Properties predicted by machine learning for possibly hypothetical materials (not calculations).

- Ca2PH (P21/c, No. 14): ML-r2SCAN ε∞ (r2SCAN) 6.4
- AlCrO4F (P212121): ML-r2SCAN ε∞ (r2SCAN) 3.2
- Cd5Te4S (I-4, No. 82): ML-HSE06 high-frequency dielectric constant ε∞ 6.7
- MgCl2 (R3, No. 146): ML-r²SCAN and r²SCAN+rVV10 high-frequency dielectric constant ε∞ 2.8
- V2W2O11 (P212121, No. 19): ML-HSE06 high-frequency dielectric constant ε∞ 5.0
- Cu2HgBeO5 (P21/m, No. 11): ML-r2SCAN high-frequency dielectric constant ε∞ 9
- Ti2Zn9Te5Se14 (P1, No. 1): ML-r2SCAN ε∞ (r2SCAN) 9
- Cd3In3Si3Te4P7 (Pmm2, No. 25): ML-r2SCAN ε∞ (r2SCAN) 10
- YAlN2 (I-42d, No. 122): ML-HSE06 high-frequency dielectric constant ε∞ 5.3
- KMnMoO4F (C2/c, No. 15): ML-r2SCAN high-frequency dielectric constant ε∞ 3.1
- MgSrSi2As4 (Pca21, No. 29): ML-r²SCANh high-frequency dielectric constant ε∞ 9
- BaSr3Zr4O12 (P4/mmm): ML-r²SCANh high-frequency dielectric constant ε∞ 4.1